Calculated results with some random noise added

Task: estimate the approximate HSE result for an oxygen atom occupying a carbon lattice site next to a nitrogen atom occupying a carbon lattice site in β-silicon carbide.
Answer: (2+/+) double donor level above the valence band 1.81 eV

Task: estimate the approximate r²SCAN result for hydrogen hopping between interstitial positions in bixbyite scandium(III) oxide (q = +1).
Answer: migration energy (E_m) for three-dimensional transport 1.02 eV

Q: What does approximate HSE give for a fluorine atom occupying an oxygen lattice site next to an aluminum atom occupying a hafnium lattice site in ordered Hf₀.₅Zr₀.₅O₂ [#7] (ordered alloy structure)?
A: The binding energy E_b (Al_Hf′ + F_O× → (Al_Hf-F_O)′, > 0 is attractive) is 0.59 eV.

Q: What does approximate HSE give for a silicon atom occupying an indium lattice site next to a carbon atom occupying an oxygen lattice site in bixbyite indium sesquioxide [#206] (remark: C_O–Si_In(+4) has rearranged away from the named sites; C_O–Si_In(+3) has rearranged away from the named sites)?
A: The (4+/3+) transition level above the valence band is 1.5 eV.

Q: What does approximate HSE give for an interstitial hydrogen atom next to a germanium atom occupying a silicon lattice site in low quartz (silicon dioxide)?
A: The binding energy E_b (Ge_Si× + Hᵢ• → (Ge_Si-Hᵢ)•, > 0 is attractive) is 0.54 eV.

Q: What does approximate HSE give for a nitrogen atom occupying an oxygen lattice site in m-zirconium oxide?
A: The (4+/2+) transition level above the valence band is 1.86 eV.

Task: estimate the approximate r²SCAN result for nitrogen hopping between interstitial positions in zinc blende boron arsenide (q = -1).
Answer: migration energy (E_m) for three-dimensional transport 1.99 eV

Task: estimate the approximate HSE result for a silicon atom occupying a hafnium lattice site next to a lanthanum atom occupying a hafnium lattice site in monoclinic hafnium dioxide [#14] (remark: some electrons of La_Hf–Si_Hf(-3) may be the host's own).
Answer: (-/3-) transition level above the valence band 5.38 eV

Task: estimate the approximate HSE result for B migration by the interstitial mechanism in GeO2 [P42/mnm] (rutile, charge +3).
Answer: ΔE_m ([0 0 1] direction) 0.63 eV

Q: What does approximate HSE give for an interstitial hydrogen atom next to a fluorine atom occupying an oxygen lattice site in θ-aluminium oxide [#12]?
A: The binding energy E_b (neutral pair from neutral constituents, > 0 is attractive) is 4.12 eV.

Q: What does approximate HSE give for a missing arsenic atom next to an oxygen atom occupying an arsenic lattice site in aluminum arsenide (remark: the host may rearrange around O_As–v_As(+2); O_As–v_As can rearrange into a lower defect)?
A: The binding energy E_b (O_As• + v_As• → (O_As-v_As)••, > 0 is attractive) is 0.63 eV.

Task: estimate the approximate HSE result for Ge on C's site next to Si on C's site in C [Fd-3m].
Answer: (+/0) donor level above the valence band 0.19 eV

Task: estimate the approximate HSE result for a tin atom occupying an indium lattice site next to a silicon atom occupying an indium lattice site in indium(III) phosphide (remark: at or just beyond a band edge in HSE06).
Answer: (2+/+) double donor level above the valence band 0.75 eV

Task: estimate the approximate HSE result for indium at a substitutional site next to bismuth at a substitutional site in silicon.
Answer: binding energy E_b (neutral pair from neutral constituents, > 0 is attractive) 1.34 eV

Q: What does approximate r²SCAN give for Mn migration by the interstitial mechanism in La2O3 [P-3m1] (hexagonal, charge +3, unpaired electrons: 4) (remark: The lowest form's or the saddle's largest moves, in the smaller cell and then in HSE06, add up to over 0.8 Å, so HSE06's value is less sure)?
A: The (0 0 1) in-plane migration barrier is 0.52 eV.

Q: What does approximate HSE give for a missing nitrogen atom next to a lithium atom occupying an aluminum lattice site in aluminum nitride?
A: The (0/-) acceptor level above the valence band is 1.76 eV.

Q: What does approximate HSE give for a silicon atom occupying an arsenic lattice site next to a selenium atom occupying an arsenic lattice site in gallium(III) arsenide?
A: The binding energy E_b (neutral pair from neutral constituents, > 0 is attractive) is 2.01 eV.